Properties predicted by machine learning for possibly hypothetical materials.

According to ML-r2SCAN, Ag3NbO4 in C2/c has an electron Fröhlich coupling constant of 1.90.
At the ML-r²SCAN+rVV10 and r²SCAN level, ZnTeO₃ in Pnma, No. 62 shows an electron Fröhlich coupling constant of 3.20.
According to ML-r2SCAN, SrGe₂O₅ in C2/c, No. 15 has an electron Fröhlich coupling constant of 1.70.
According to ML-r2SCAN, Sr₄MgZnS₅ in R3, No. 146 has an electron Fröhlich coupling constant of 2.21.
According to ML-r2SCAN, Zr3SiO8 in I-42m has an electron Fröhlich coupling constant of 3.10.
According to ML-r²SCAN+rVV10 and r²SCAN, Sc(HCO₂)₃ in R3̄c, No. 167 has an electron Fröhlich coupling constant of 4.7.
According to ML-r2SCAN, Ba2ZnPuO5 in Cmc21 has an electron Fröhlich coupling constant of 9.4.
At the ML-r2SCAN level, Na2Al2O3F2 in C2/m shows an electron Fröhlich coupling constant of 3.35.
At the ML-r²SCAN+rVV10 and r²SCAN level, C₉H₁₅NO₃ in P2₁, No. 4 shows an electron Fröhlich coupling constant of 5.8.
According to ML-r²SCAN+rVV10 and r²SCAN, Sc3CuSnSe7 in P63 has an electron Fröhlich coupling constant of 0.80.
According to ML-r2SCAN, RbSb4F13 in I-4 has an electron Fröhlich coupling constant of 9.4.
According to ML-r2SCAN, CsHMo₂O₇ in P1̄, No. 2 has an electron Fröhlich coupling constant of 9.7.
At the ML-r2SCAN level, Li₃AlSiO₅ in Pna2₁, No. 33 shows an electron Fröhlich coupling constant of 1.90.
According to ML-r²SCAN+rVV10 and r²SCAN, AlO₂F₃ in P2₁/m, No. 11 has an electron Fröhlich coupling constant of 11.3.
According to ML-r2SCAN, MgF₂ in Pnma, No. 62 has an electron Fröhlich coupling constant of 3.71.
According to ML-r2SCAN, BaCa2Zr2O7 in Imm2 has an electron Fröhlich coupling constant of 3.17.
According to ML-r²SCAN+rVV10 and r²SCAN, SrCaMgP₂ in Cmc2₁, No. 36 has an electron Fröhlich coupling constant of 0.97.
At the ML-r2SCAN level, Ra₂Ca₂MgNiTe₂O₁₂ in P2₁/c, No. 14 shows an electron Fröhlich coupling constant of 2.17.
At the ML-r2SCAN level, BaI2 in Pnma shows an electron Fröhlich coupling constant of 3.33.
At the ML-r²SCAN+rVV10 and r²SCAN level, PO₂F in P2₁2₁2₁, No. 19 shows an electron Fröhlich coupling constant of 2.27.
At the ML-r2SCAN level, P₄O₁₀ in R3c, No. 161 shows an electron Fröhlich coupling constant of 1.99.
At the ML-r2SCAN level, SrEr₂S₄ in Pnma, No. 62 shows an electron Fröhlich coupling constant of 1.71.
According to ML-r2SCAN, Rb7NaTaAs7F48 in P-1 has an electron Fröhlich coupling constant of 14.8.
According to ML-r2SCAN, Ba₂Sr₃O₅ in P6₃/mcm, No. 193 has an electron Fröhlich coupling constant of 2.97.